* SrBi$_{11}$PIrRh$_2$ in C2/m: ML-DFT-r2SCAN plasma frequency 2.53 eV
* SiAu$_3$ (301) in I4/mmm: ML-RPBE adsorption energy of OOH by RPBE 3.35 eV
* OsPdF$_6$ in R$\bar{3}$: ML-r2SCAN+U bulk modulus 30.3 GPa
* In2TeO6 in P321, Sb on Te's site: ML-DFT-HSE06 (remark: further charges may be stable) transition level above valence band (0/-1) 0.70 eV
* Ba$_7$Hf(BO$_3$)$_6$ in R$\bar{3}$: ML-DFT-r2SCAN hole mass 11.1 m_e
* Ba$_3$Al$_2$As$_4$ in C2/c, Al$_{i}$ defect: ML-r2SCAN+rVV10 with HSE06 band edges (remark: further charges may be stable) transition level above valence band (+1/0) 1.26 eV
* PtO2 in Fm-3m, Ta on Pt's site: ML-DFT-HSE06 (remark: further charges may be stable) transition level above valence band (+1/0) 2.34 eV
* trigonal SrMg$_2$Bi$_2$(0001)/perovskite YScO$_3$(001) heterojunction: ML-r2SCAN+rVV10 with HSE06 band edges valence offset (film less substrate) 3.71 eV
* strontium hafnium oxide in Pbam, Ta$_{Hf}$ defect: an ML model of the study of a defect (r2SCAN, against HSE06's band edges) (remark: further charges may be stable) defect's formation energy in mid-gap, under the growth that favours it -0.88 eV
* Be2NiBPt2Rh in R-3m: ML-DFT-r2SCAN plasma frequency 4.77 eV
* uranium(II) oxide in Fm$\bar{3}$m: ML-DFT-r2SCAN formation energy -2.58 eV per atom
* orthorhombic La$_2$TiO$_5$(001)/orthorhombic Sb$_2$S$_3$(100) heterojunction: ML-r2SCAN+rVV10 with HSE06 band edges valence offset (film less substrate) -1.69 eV
* Sr$_2$Pt$_{12}$Ga$_7$ (12$\bar{3}$1) in P$\bar{6}$: ML-DFT-r2SCAN surface energy 1.23 J/m²
* Ni(111) in contact with antifluorite-type Na$_2$O(110): ML-r2SCAN+rVV10 with HSE06 band edges electron barrier 0.84 eV
* Sn$_2$SeBr$_2$ in Pna2$_1$: ML-DFT-HSE06 estimated band gap 2.05 eV
* Sr$_2$MgAg$_5$ in I4/mmm: ML-DFT-r2SCAN plasma frequency 4.99 eV
* Mg$_3$CdZn$_{12}$Te$_{16}$ (103) in I$\bar{4}$m2: ML-DFT-r2SCAN surface energy 0.39 J/m²
* Nb$_5$Os$_3$ (11$\bar{2}$0) in R32: ML-DFT-r2SCAN adsorption energy of H by r2SCAN -1.05 eV
* NaCe$_4$S$_5$ in I4/m: ML-DFT-r2SCAN formation energy -2.24 eV per atom
* Cu(111) on Ta3N5(011) (pseudobrookite structure): ML-r2SCAN+rVV10 (remark: this method failed a lab check) work of separation 1.43 J/m²
* Al$_x$Ga$_{1-x}$As (x = 0.5625)/GaAs$_{1-x}$P$_x$ (x = 0.25) heterojunction (substrate: GaP(001)): ML-HSE06 + SOC (remark: this method failed a lab check) hole barrier from the first layer into the second -0.18 eV
* BaCa$_{10}$Ag$_6$Sn$_3$ in P$\bar{6}$2c: ML-DFT-r2SCAN plasma frequency 1.84 eV
* Al$_2$(CO$_3$)$_2$(O$_2$) in Pbam, at T = 300 K: ML-r2SCAN+rVV10 isotopically pure lattice thermal conductivity 13.4 W/(m K)
* Ba3OsAl10O20 in C2/m: ML-DFT-r2SCAN formation energy -3.13 eV per atom